Crystal  Symmetry  System  Method  Remark  Result
Ca₂O  P3̄m1  O hopping between interstitial positions, path: the easiest  ML-r²SCAN on a learned potential's paths  -  migration barrier 1.1 eV
amorphous Ca0.9Y0.1O1.05 on 4H-SiC  -  -  ML-r²SCAN with hybrid band edges  a learned potential made the glass; this method failed a lab check  CBO (Ca₀.₉Y₀.₁O₁.₀₅ minus 4H-SiC) -0.6 eV
a-La₀.₇Hf₀.₃O₁.₆₅ gate dielectric on single-layer MoSe₂  -  -  ML-r²SCAN with hybrid band edges  a learned potential made the glass; this method failed a lab check  CBO (La₀.₇Hf₀.₃O₁.₆₅ minus MoSe₂) 3.2 eV
non-crystalline Si₀.₅₃Nb₀.₄₇OxNy (N/(N+O) = 0.5)  -  -  ML-r²SCAN  a learned potential made the glass  static dielectric constant 15
Nd₂O₂Te(103) (I4/mmm)/HfO₂(001) (Pbca) junction  -  -  ML-r²SCAN+rVV10  this method failed a lab check  work of separation 1.6 J/m2
Cu₄NiSr₂S₇  P1  one copper and one nickel atom with their lattice sites swapped, charge: 0  ML-r²SCAN  -  antisite pair formation energy (nearby sites) 0.1 eV
KV(WO₄)₂  P2₁  -  ML-r²SCAN+U and HSE06  -  ε∞ 4.2
MgAs₂Te₄  R3̄m  -  ML-r²SCAN and r²SCAN+rVV10  -  static dielectric constant κ 130
F-43m InP(110) on Pnma LaLuO3(001)  -  -  ML-r²SCAN+rVV10  this method failed a lab check  work of separation 1.5 J/m2
BeSc35N18  Cm  (100) surface  ML-PBEsol  -  surface energy σ 1.4 J/m2
non-crystalline B₀.₅₇Zn₀.₄₃O₁.₂₈₅  -  -  ML-r²SCAN+rVV10  a learned potential made the glass  E-modulus 65 GPa
amorphous As59Sc41 oxide  -  -  ML-r²SCAN  a learned potential made the glass  formation energy E_f -2.5 eV per atom
Ti2AgAuSi2  Pmc21  (010) surface  ML-r²SCAN  -  electron work function 4.4 eV
fluorite-type CaF₂(111)/La(001) interface  -  -  ML-r²SCAN+rVV10  this method failed a lab check  work of separation 0.6 J/m2
rock salt-type KBr(110)/CuZn(110) interface  -  -  ML-r²SCAN+rVV10 with HSE06 band edges  -  Schottky barrier height for electrons 2.6 eV
PrHfMg₂Ga₂F₁₇  Pm  -  ML-r²SCAN  -  hole effective mass mp* 22 mₑ